Within ML-hybrid DFT (HSE06), La on Sr's site in Sr2DyNbO6 [P21/c] (remark: further charges may be stable; 4f levels left out) is found to have a (0/+1) CTL above the VBM of 4.4 eV.
Within ML-r²SCAN with HSE06 band edges, a Si vacancy defect in C-type Tm$_2$Si$_2$O$_7$ (remark: further charges may be stable; 4f levels left out) is found to have a (0/+1) CTL above the VBM of 2.3 eV.
Cl on Se's site in ZrSe3 [P21/m] was studied in ML-hybrid DFT (HSE06) (remark: further charges may be stable), where its (0/+1) CTL above the VBM equals 1.0 eV.
Te-site F in TeO$_2$ [Fdd2, #43] was studied in ML-hybrid DFT (HSE06) (remark: further charges may be stable), where its (0/+1) CTL above the VBM equals 1.1 eV.
Within ML-r²SCAN+rVV10 with HSE06 band edges, Hg-site Ce in Ga$_4$HgAs$_4$Se [R3m, #160] (remark: further charges may be stable) is found to have a (0/+1) CTL above the VBM of 0.9 eV.
Ba-site Y in MoZn$_3$LaSr$_3$Ba$_3$N$_9$ [P$\bar{4}$m2, #115] was studied in ML-r²SCAN with HSE06 band edges (remark: further charges may be stable), where its (0/+1) CTL above the VBM equals 1.7 eV.
Within ML-r²SCAN with HSE06 band edges, O-site Cl in ordered Ba$_{0.4}$Sr$_{0.6}$Zn$_{1.8}$Cd$_{1.2}$O$_4$ [Pmn2$_1$, #31] (remark: further charges may be stable) is found to have a (0/+1) CTL above the VBM of 2.2 eV.
Within ML-DD-RSH-CAM, O-site N in MnSe$_2$O$_5$ [Pbcn, #60] (remark: further charges may be stable) is found to have a (0/+1) CTL above the VBM of 1.2 eV.
Within ML-hybrid DFT (HSE06), S-site Cl in SiSeS [P2$_1$/c, #14] (remark: further charges may be stable) is found to have a (0/+1) CTL above the VBM of 2.1 eV.
Pd on Zn's site in Zn2Sn2As3P [C2] was studied in ML-r²SCAN+rVV10 with HSE06 band edges (remark: further charges may be stable), where its (0/+1) CTL above the VBM equals 0.2 eV.
A Na vacancy defect in Na$_2$CN$_2$ [R$\bar{3}$m, #166] was studied in ML-hybrid DFT (HSE06) (remark: further charges may be stable), where its (0/+1) CTL above the VBM equals 0.1 eV.
Within ML-DD-RSH-CAM, a Mo self-interstitial in MoP$_2$ [R3m, #160] (remark: further charges may be stable) is found to have a (0/+1) CTL above the VBM of 0.5 eV.
An As vacancy defect in BiBeCs$_4$As [P2$_1$/m, #11] was studied in ML-hybrid DFT (HSE06) (remark: further charges may be stable), where its (0/+1) CTL above the VBM equals 1.3 eV.
Within ML-hybrid DFT (HSE06), Sc vacancy in In2ScN3 [Cmc21] (remark: further charges may be stable) is found to have a (0/+1) CTL above the VBM of 1.7 eV.
An O vacancy defect in Ag$_2$ZrS$_2$O$_6$F$_2$ [Cmce, #64] was studied in ML-hybrid DFT (HSE06) (remark: further charges may be stable), where its (0/+1) CTL above the VBM equals 1.4 eV.
Within ML-DD-RSH-CAM, H in an interstitial position in ordered In$_{1.75}$Ga$_{0.25}$O$_3$ [C2/c, #15] (remark: further charges may be stable) is found to have a (0/+1) CTL above the VBM of 3.7 eV.